Machine-learning estimates, not calculations

Crystal	Functional	Remark	Ideal work of separation [J/m^2]
Pm-3m LaMg(111) on I4/mmm In(001)	ML-r2SCAN+rVV10	-	2.3
V<sub>3</sub>Sn(111) on a Bi<sub>2</sub>Ir<sub>2</sub>O<sub>7</sub>(111) substrate	ML-r2SCAN+rVV10	-	4.2
YTaO<sub>4</sub>(001) on a CaMg<sub>2</sub>As<sub>2</sub>(0001) substrate	ML-r2SCAN+rVV10	-	1.3
Pnma SrNbO3(101) on P4mm PbTiO3(100)	ML-r2SCAN+rVV10	this method failed a lab check: work of separation	3.1
Bi(0001) on a SrSn(010) substrate	ML-r2SCAN+rVV10	-	0.6
ScPt(110) on a monoclinic MoO<sub>2</sub>(10-1) substrate	ML-r2SCAN+rVV10	-	2.8
Nb(110) on an YAlO<sub>3</sub>(100) substrate	ML-r2SCAN+rVV10	this method failed a lab check: work of separation	2
Pm-3m YZn(100) on Fm-3m NbN(100)	ML-r2SCAN+rVV10	-	2.6
R-3m Ba3V2O8(0001) on R-3m Ba3P2O8(0001)	ML-r2SCAN+rVV10	-	1.3
SrSn<sub>2</sub>As<sub>2</sub>(0001) on a ZrSi<sub>2</sub>(021) substrate	ML-r2SCAN+rVV10	-	0.9
CoPt(001) on a triclinic HfZrO<sub>4</sub>(101) [baddeleyite (-101)] substrate	ML-r2SCAN+rVV10	this method failed a lab check: work of separation	1.5
ScPt<sub>3</sub>(110) on a Ga<sub>2</sub>AsP(001) [zincblende (100)] substrate	ML-r2SCAN+rVV10	this method failed a lab check: work of separation	2.7
Fm-3m NdS(100) on I4/mmm MoSi2(110)	ML-r2SCAN+rVV10	-	1.8
I4/mmm NbPd3(112) on Fm-3m LaMg3(110)	ML-r2SCAN+rVV10	-	3
Tl(0001) [P6_3/mmc]/Tl2PtCl6(111) [Fm-3m]	ML-r2SCAN+rVV10	this method failed a lab check: work of separation	0.6
VH<sub>2</sub>(111) on a Rb<sub>2</sub>Se(111) substrate	ML-r2SCAN+rVV10	this method failed a lab check: work of separation	0.3
Hf<sub>3</sub>AlN(010) on a Ta<sub>2</sub>Se(001) substrate	ML-r2SCAN+rVV10	-	2.1
MgPd(111) on a ScPt<sub>3</sub>(110) substrate	ML-r2SCAN+rVV10	-	3.9
Sc<sub>5</sub>Si<sub>3</sub>(0001) on a Pt<sub>3</sub>Ge<sub>2</sub>(101) substrate	ML-r2SCAN+rVV10	-	3.7
Pnma Nb2C(100) on F-43m CuI(100)	ML-r2SCAN+rVV10	this method failed a lab check: work of separation	2
Pmmn CuTe(001) on Cmcm TaB(010)	ML-r2SCAN+rVV10	-	2.4
TbMg(100) on a K<sub>2</sub>O(110) substrate	ML-r2SCAN+rVV10	this method failed a lab check: work of separation	1.4
Al(110) on a Ti<sub>3</sub>AlN(100) substrate	ML-r2SCAN+rVV10	-	2.2
TiAl<sub>3</sub>(112) on a RuB<sub>2</sub>(110) substrate	ML-r2SCAN+rVV10	-	3.7